Formula & Space group & System & Method & Remark & Result \\
\hline
Ge0.875Sn0.125/Si0.71875Ge0.25Sn0.03125 heterostructure on a (001) Si0.75Ge0.25 substrate & - & - & ML-HSE06 + SOC & this method failed a lab check & electron barrier from the first layer into the second -0.20 eV \\
AlMn4Po2(130) slab & Cmcm, No. 63 & - & ML-RPBE & - & adsorption energy of OH by RPBE -0.66 eV \\
amorphous Si0.56Mg0.37Y0.07O1.063N0.354 & - & - & ML-r²SCAN & a learned potential made the glass & formation energy -2.48 eV/atom \\
Cu4Tl3Nb2Er4Y2 & R-3, No. 148 & - & ML-r²SCAN & - & shear modulus 35.0 GPa \\
IrRuInAl3O9 & P-1, No. 2 & - & ML-r²SCAN & - & hole mass 4.9 m_e \\
titanium orthosilicate (TiSiO4) & I-4m2, No. 119 & Ti interstitial migration, ion charge: 4, path: the easiest & ML-HSE06 on a learned potential's paths & - & migration barrier 1.94 eV \\
RuCo2Ga4Zr6 & C2, No. 5 & - & ML-r²SCAN & - & bulk modulus 132 GPa \\
NpTh3S4O4 & P63/mmc, No. 194 & - & ML-r2SCANh & - & estimated band gap 1.99 eV \\
C8H4F4N2O4 & C2/c, No. 15 & - & ML-r2SCAN+rVV10 & - & mean electron effective mass 5.6 m_e \\
AlIr2Sc & P4/mmm, No. 123 & - & ML-r²SCAN & - & plasma frequency 2.86 eV \\
amorphous SiO2/HfO2 with an oxide layer of 75% Gd and 25% Ho & - & - & ML-r²SCAN & a learned potential made the glass; this method failed a lab check; the HfO2 is largely crystalline & threshold shift -0.419 V \\
Cu2MgSiSe2S2 & Fmm2 & P on Si's site & ML-r2SCAN with HSE06 band edges & further charges may be stable & transition level above valence band (0/-1) 1.60 eV \\